# Machine-learning estimates for known or invented materials

Within ML-r2SCAN+rVV10, NaPaSe<sub>2</sub> (No. 166) is found to have a predicted SOC-corrected band gap of 0.0 eV.
Ti<sub>8</sub>PdTa<sub>2</sub> (No. 12) was studied in ML-DFT-r2SCAN, where its predicted SOC-corrected band gap equals 0.0 eV.
Within ML-GW (G₀W₀@r2SCAN), ordered ZnSe<sub>0.75</sub>S<sub>0.25</sub> (No. 160) is found to have a predicted SOC-corrected band gap of 2.7 eV.
Within ML-DFT-r2SCAN, MgTi<sub>5</sub>N<sub>6</sub> (No. 12) is found to have a predicted SOC-corrected band gap of 0.0 eV.